A fitted model's guesses for known or invented materials

ML-DFT-r2SCAN run on La10Sc5NbSi2 (space group Cmcm, orthorhombic), (001) surface plane finished: work function φ = 2.89 eV
ML-DFT-r2SCAN run on LaPd4Al8 (space group I4/mmm, tetragonal) finished: ω_p = 4.28 eV
ML-r2SCAN+rVV10 run on ordered Cs0.5K0.5CO2 (space group P21/c, monoclinic), (001) surface plane finished: specific surface energy = 0.31 J/m^2
ML-r2SCAN+rVV10 with HSE06 band edges run on monolayer ZrS2 on HfSiS (remark: this method failed a lab check) finished: Schottky barrier to the conduction band = 0.26 eV